Formula, Space group, System, Functional, Workfunction [eV]
cubic Mg2HfIn, "Fm-3m, No. 225", (211) surface, ML-r2SCAN meta-GGA, 3.8